Surrogate-model predictions

| compound | functional | work of separation (WoS) [J/m2] |
|---|---|---|
| tetragonal Pt₃Ge(211) deposited on hexagonal Tm(101̄0) | ML-estimated r2SCAN+rVV10 | 4.64 |